Surrogate-model predictions

WC-type ZrTe (11-20) grown on tetragonal Sn (100)
functional: estimated r2SCAN+rVV10
interfacial work of separation: 1.25 J/m2

P42/mnm Ti2N(110) on Pnnm Pd2B(010)
functional: estimated r2SCAN+rVV10
interfacial work of separation: 4.36 J/m2

P21/c LaTaO4(100) on Pbcm TlF(100)
functional: estimated r2SCAN+rVV10
interfacial work of separation: 0.41 J/m2

tetragonal Ba2Nb5O9 (001) grown on rhombohedral Y6WO12 (11-20)
functional: estimated r2SCAN+rVV10
remark: this method failed a lab check: work of separation
interfacial work of separation: 1.44 J/m2

rhombohedral CsICl2 (10-11) grown on tetragonal Bi2OS2 (001)
functional: estimated r2SCAN+rVV10
interfacial work of separation: 0.27 J/m2

P63/mmc Pt2B(0001) on Pnnm Pd2B(101)
functional: estimated r2SCAN+rVV10
interfacial work of separation: 3.39 J/m2

body-centered cubic W (110) grown on tetragonal PbF4 (001)
functional: estimated r2SCAN+rVV10
remark: this method failed a lab check: work of separation
interfacial work of separation: 4.51 J/m2

L12 PaIr3 (111) grown on hexagonal WS2 (0001)
functional: estimated r2SCAN+rVV10
remark: this method failed a lab check: work of separation
interfacial work of separation: 1.22 J/m2

Fe(110) on LaInO3(001) (orthorhombic perovskite structure)
functional: estimated r2SCAN+rVV10
remark: this method failed a lab check: a work of adhesion's change between two substrates
interfacial work of separation: 2.15 J/m2

trigonal La2O2S (01-11) grown on orthorhombic perovskite BaTiO3 (100)
functional: estimated r2SCAN+rVV10
interfacial work of separation: 1.62 J/m2

Fe2P-type Pd2Si (0001) grown on tetragonal TaO2 (100)
functional: estimated r2SCAN+rVV10
interfacial work of separation: 1.32 J/m2

orthorhombic LaRh (010) grown on tetragonal MnIr (110)
functional: estimated r2SCAN+rVV10
interfacial work of separation: 2.77 J/m2

tetragonal ZnSnP2 (100) grown on cubic SrTiO3 (110)
functional: estimated r2SCAN+rVV10
interfacial work of separation: 0.67 J/m2

orthorhombic Ag3Sn (001) grown on orthorhombic RuB2 (100)
functional: estimated r2SCAN+rVV10
interfacial work of separation: 2.42 J/m2

P6/mmm ThNi2(10-11) on P-421c Pd4S(100)
functional: estimated r2SCAN+rVV10
interfacial work of separation: 3.74 J/m2

orthorhombic CuSbS2 (001) grown on orthorhombic FeSi2 (110)
functional: estimated r2SCAN+rVV10
interfacial work of separation: 1.25 J/m2

Pm-3m YMg(100) on F-43m ZnTe(110)
functional: estimated r2SCAN+rVV10
remark: this method failed a lab check: work of separation
interfacial work of separation: 1.86 J/m2

hexagonal MoC (10-10) grown on tetragonal RbN3 (112)
functional: estimated r2SCAN+rVV10
remark: this method failed a lab check: work of separation
interfacial work of separation: 0.65 J/m2

R-3m CdCl2(0001) on C2/c MgGeO3(11-1)
functional: estimated r2SCAN+rVV10
interfacial work of separation: 0.33 J/m2

body-centered cubic Mo (110) grown on cubic AgBr (111)
functional: estimated r2SCAN+rVV10
remark: this method failed a lab check: work of separation
interfacial work of separation: 1.65 J/m2

L12 VRh3 (111) grown on α-Ti3SiC2 (0001)
functional: estimated r2SCAN+rVV10
interfacial work of separation: 5.16 J/m2

Pd(111) on HfO2(001) (tetragonal zirconia structure)
functional: estimated r2SCAN+rVV10
remark: this method failed a lab check: a work of adhesion's change between two substrates
interfacial work of separation: 1.32 J/m2

cubic VN (100) grown on trigonal ZrTe2 (0001)
functional: estimated r2SCAN+rVV10
interfacial work of separation: 0.71 J/m2

cubic LaMg2 (100) grown on tetragonal Cu2CdSiTe4 (001)
functional: estimated r2SCAN+rVV10
remark: this method failed a lab check: work of separation
interfacial work of separation: 2.14 J/m2